Output of a DFT surrogate for materials that may not exist (not simulated directly).

Task: estimate the ML-r2SCAN meta-GGA result for Ca4V2B3Cl8F16 (space group C2/m, no. 12).
Answer: CBM effective mass 20.5 mₑ

Task: estimate the ML-r2SCAN+rVV10 result for C5F13N3O4S (space group P-1, no. 2).
Answer: CBM effective mass 16.7 mₑ

Task: estimate the ML-r2SCAN meta-GGA result for Mg5Rh(CN2)6 (space group C2/m).
Answer: CBM effective mass 6.8 mₑ

Task: estimate the ML-r2SCAN meta-GGA result for ZrAg2Sn2As16S22 (space group P213, no. 198).
Answer: CBM effective mass 3.4 mₑ

Task: estimate the ML-r2SCAN meta-GGA result for Ba3Tc2O7 (space group I4/mmm, no. 139).
Answer: CBM effective mass 0.98 mₑ

Q: What does ML-r2SCAN meta-GGA give for RbC4F13 (space group I-4, no. 82)?
A: The CBM effective mass is 1.44 mₑ.

Task: estimate the ML-r2SCAN+rVV10 result for Mg2CdTe3 (space group P42/mmc, no. 131).
Answer: CBM effective mass 0.213 mₑ

Task: estimate the ML-r2SCAN+U result for KCrNi2S4O16 (space group P4/mbm).
Answer: CBM effective mass 23.5 mₑ

Task: estimate the ML-r2SCAN meta-GGA result for Ca3GeBiF13 (space group P31m, no. 157).
Answer: CBM effective mass 2.16 mₑ

Task: estimate the ML-r2SCAN+rVV10 result for AlGaTeSe (space group I4mm, no. 107).
Answer: CBM effective mass 0.34 mₑ

Task: estimate the ML-r2SCAN+U result for Zn3CoFe8O16 (space group P-4m2, no. 115).
Answer: CBM effective mass 1.94 mₑ

Task: estimate the ML-r2SCAN+rVV10 result for LiVP2S6 (space group C2, no. 5).
Answer: CBM effective mass 7.6 mₑ